Machine-learning estimates, not calculations

Formula; Space group; System; Method; Remark; Transition level above valence band (+1/0) [eV]
alpha-Al2O3; R-3c; F_i-C_Al associate; ML-DFT-HSE06; shallow levels aren't counted; 1.3